Formula  Functional  Remark  Work of separation W_sep [J/m2]
InGa3N4(010) [Cm] [wurtzite (11-20)]/Si(110) [Fd-3m] stack  ML-r²SCAN+rVV10  this method failed a lab check  2.51
Fe(110) [Im-3m]/LuMg(100) [Pm-3m] stack  ML-r²SCAN+rVV10  this method failed a lab check  3.15
LaCrO3(100) [Pnma]/Sr2NI(10-14) [R-3m] stack  ML-r²SCAN+rVV10  this method failed a lab check  0.94
YGe3(010) [Cmcm]/KZnF3(100) [Pm-3m] stack  ML-r²SCAN+rVV10  this method failed a lab check  2.09
As(0001) [R-3m]/AgScSe2(0001) [P-3m1] stack  ML-r²SCAN+rVV10  this method failed a lab check  0.65
Pnnm FeP2(101) on Pnma YF3(111)  ML-r²SCAN+rVV10  this method failed a lab check  0.68
SrZrO3(101) [Pnma]/AgCu2PS4(010) [Pmn21] stack  ML-r²SCAN+rVV10  this method failed a lab check  0.72
BiFeO3(11-20) [R3c]/CaF2(111) [Fm-3m] stack  ML-r²SCAN+rVV10  this method failed a lab check  1.08